Approximate values: calculated results with some random noise added.

Using approximate HSE06, we find that the metastable charge-state transition level (1+/0) referenced to the VBM for the (N_O + Ga_i) complex in monoclinic gallia is about 3.78 eV.
Applied to the (Mg_Si + Si_N) complex in β-silicon nitride (P6_3/m), approximate r2SCAN gives the metastable charge-state transition level (3+/2+) referenced to the VBM as 2.0 eV.
Question: For C on O's site next to interstitial H in HfO2 (Pca21), what is the metastable charge-state transition level (2−/3−) referenced to the VBM in approximate r2SCAN? Answer: about 2.97 eV.
At the approximate HSE06 level, the metastable charge-state transition level (1+/0) referenced to the VBM for the (Cl_O + V_Zr) complex in monoclinic zirconium oxide (P2_1/c) (remark: Cl_O–v_Zr(+1) can rearrange into a lower defect; the host may rearrange around Cl_O–v_Zr(+1); Cl_O–v_Zr(0) can rearrange into a lower defect; the host may rearrange around Cl_O–v_Zr(0); Cl_O–v_Zr can rearrange into a lower defect) is about 1.30 eV.
Our approximate HSE06 estimate of the metastable charge-state transition level (1+/0) referenced to the VBM for the (F_O + F_O) complex in sinoite (disilicon dinitride oxide) is 2.68 eV.
